Machine-learning estimates, not calculations

{"formula": "α-Al₂O₃", "case": "complex of an O vacancy defect and Al-site Mn", "xc": "estimated HSE06", "remark": "shallow levels aren't counted", "Ec − ε(+/0) [eV]": 4.44}
{"formula": "m-O₂Zr", "case": "complex of O-site N and O-site I", "xc": "ML-HSE06", "binding energy of the complex for (I_{O}–N_{O})³⁺ from I_{O}⁺ + N_{O}²⁺ (positive = bound) [eV]": 0.49}